Estimates, from a fitted model

For each compound: ML-estimated Debye temperature Θ_D [kelvin]; ML-estimated Young's modulus [GPa]
BaPCl (P6<sub>3</sub>/mmc, hexagonal) | 236, 48.3
CdRh<sub>3</sub>C (Pm-3m, cubic) | 335, 205
BaGa<sub>3</sub>C | 303, 100
Ti<sub>0.1</sub>Zr<sub>0.9</sub>Pt<sub>0.68</sub>Si<sub>3.13</sub> | 462, 220
LiCo<sub>6</sub>As<sub>4</sub> | 378, 170
Cu<sub>3</sub>Ga | 317, 124
TbBe<sub>13</sub> | 903, 269
CeRh<sub>0.7</sub>Fe<sub>0.3</sub>Bi | 185, 88
InCu<sub>6</sub>W<sub>3</sub>ClO<sub>13</sub> | 257, 59
Nb<sub>0.8</sub>Ti<sub>0.2</sub> | 265, 89
NbNi2 | 402, 216
Pd<sub>0.1</sub>Rh<sub>0.9</sub> | 440, 321
Zn<sub>0.99</sub>Fe<sub>0.01</sub>P<sub>2</sub> (P6/mmm, hexagonal) | 408, 106
Tb<sub>4</sub>Sc<sub>3</sub>Co<sub>2</sub> | 198, 58
Ca<sub>0.4</sub>Ta<sub>0.6</sub>Co<sub>1.86</sub>As<sub>2</sub> | 344, 172
TiFeSb | 347, 147